Estimates for ideal, clean interfaces

CuAu (101) deposited on TaN (11−20) (ε-TaN structure); estimated r²SCAN+rVV10 (remark: this method has passed no lab check, and failed one on pairs that react); work of interfacial separation per unit area 1.57 J/m²